Pbcn MgNb2O6(100) on C2/m As2Te3(001), fit 2
functional: ML-r2SCAN+rVV10
shortest distance across the interface: 2.34 Å

Cmcm TlI(001) on Pnma SrCaGe(001), fit 2
functional: ML-r2SCAN+rVV10
shortest distance across the interface: 2.88 Å

R3m MoS2(0001) on Pnnm RuSb2(101)
functional: ML-r2SCAN+rVV10
shortest distance across the interface: 2.70 Å

rock-salt NbN (100) grown on rhombohedral MnTiO₃ (011̄2)
functional: ML-r2SCAN+rVV10
shortest distance across the interface: 2.03 Å

orthorhombic perovskite YScO₃ (110) grown on tetragonal SrS₂ (112)
functional: ML-r2SCAN+rVV10
shortest distance across the interface: 2.36 Å

P4/mmm FePt(001) on C2/m SrBi2O4(100)
functional: ML-r2SCAN+rVV10
shortest distance across the interface: 1.98 Å

cubic CaS (100) grown on cubic Na₂S (111)
functional: ML-r2SCAN+rVV10
shortest distance across the interface: 2.74 Å

tetragonal InBi (001) grown on cubic LaSb (100)
functional: ML-r2SCAN+rVV10
shortest distance across the interface: 3.24 Å

cubic FeSi (110) grown on rhombohedral LaAlO₃ (112̄0)
functional: ML-r2SCAN+rVV10
shortest distance across the interface: 1.70 Å

rhombohedral MnTiO₃ (0001) grown on AlLaSb₂ (110) (Pmc2₁) [wurtzite (10-10)]
functional: ML-r2SCAN+rVV10
shortest distance across the interface: 2.12 Å

Cmce Ga(111) on P63/mmc Os2B3(10-10)
functional: ML-r2SCAN+rVV10
shortest distance across the interface: 2.17 Å

Pm-3m Cu3Au(110) on Fm-3m TiN(100), fit 2
functional: ML-r2SCAN+rVV10
shortest distance across the interface: 1.97 Å